(10-1)-oriented triclinic Cu3VTe4 surface in P1 by ML-DFT (r2SCAN) → γ_surf 0.32 J/m^2
(0001)-oriented rhombohedral NdCr(AlO3)2 surface in R-3 by ML-DFT (r2SCAN) → γ_surf 1.55 J/m^2